Learned estimates of DFT results for materials that may not exist:

crystalline W₃YN₄ on a-SiO₂
functional: ML-DFT (r2SCAN)
remark: a learned potential made the glass
unrelaxed work of adhesion: 1.1 J m-2

BiNi on a-Al₂O₃
functional: ML-DFT (r2SCAN)
remark: a learned potential made the glass
unrelaxed work of adhesion: 0.1 J m-2

crystalline HfPbC₂ on a-SiO₂
functional: ML-DFT (r2SCAN)
remark: a learned potential made the glass
unrelaxed work of adhesion: 0.5 J m-2

Ga₃Be on a-SiO₂
functional: ML-DFT (r2SCAN)
remark: a learned potential made the glass
unrelaxed work of adhesion: 0.4 J m-2

crystalline MoVN₂ on a-Al₂O₃
functional: ML-DFT (r2SCAN)
remark: a learned potential made the glass
unrelaxed work of adhesion: 1.4 J m-2

IrSc on a-ZrO₂
functional: ML-DFT (r2SCAN)
remark: a learned potential made the glass
unrelaxed work of adhesion: 3.9 J m-2

largely disordered MoSr on a-HfO₂, interfacial oxygen 2 nm⁻²
functional: ML-DFT (r2SCAN)
remark: a learned potential made the glass
unrelaxed work of adhesion: 3.0 J m-2

AlNi on a-Al₂O₃, interfacial oxygen 7 nm⁻²
functional: ML-DFT (r2SCAN)
remark: a learned potential made the glass
unrelaxed work of adhesion: 3.1 J m-2